# Neural-network predictions for materials that may not exist (not calculations)

a-Al₂O₃–SiO₂–Ta₂O₅–TiO₂ (48.4 mol% Al₂O₃, 27.4 mol% SiO₂, 12.9 mol% Ta₂O₅, 11.3 mol% TiO₂) by ML-HSE06 hybrid DFT (remark: a learned potential made the glass) => predicted band gap including tail states 4.67 eV
Ba2SiP2 in P21/c, (001) surface, from the bulk band edges by ML-r2SCAN+rVV10 => VBM depth below vacuum 2.98 eV